Neural-network predictions for known or invented materials (not calculations):

Calculations on the (001) surface of Cu7Ir in Pmmm with an ML model of the study of adsorption in HSE06+D4 (starting from r²SCAN's structures) yield a S* adsorption energy ΔE_ads (hybrid DFT, HSE06+D4) of -1.83 eV.
Calculations on LaIn2GaBr6 in R3 with ML-r2SCAN meta-GGA yield a predicted energy band gap of 3.03 eV.